Compound; Space group; Functional; Spacing of the two lowest conduction bands in the spin channel of the CBM [eV]
Ca2CrSrO6; I4/mmm; ML-r²SCAN+U; 0.1
MgAl2CoO6; P1; ML-r²SCAN+U; 0.3